{"formula": "Ca2 Co1 Nb2 O8", "sg": "C2/c", "xc": "ML-r²SCAN+U", "mean sound speed [km/s]": 3.6}
{"formula": "Zr2Ni5Rh", "sg": "Amm2", "xc": "ML-r2SCAN meta-GGA", "mean sound speed [km/s]": 3.3}
{"formula": "Ti4Rh2Sn5", "sg": "P2/m", "xc": "ML-r2SCAN meta-GGA", "mean sound speed [km/s]": 3.0}
{"formula": "SrHg2Pd", "sg": "R-3m", "xc": "ML-r2SCAN meta-GGA", "mean sound speed [km/s]": 1.4}